Formula, Symmetry, Functional, "ωp,min [eV]"
orthorhombic Ce7Ge3PdW4, "Cmme, No. 67", ML-r2SCAN, 1.16
orthorhombic CaAg3, "Cmcm, No. 63", ML-r2SCAN, 5.07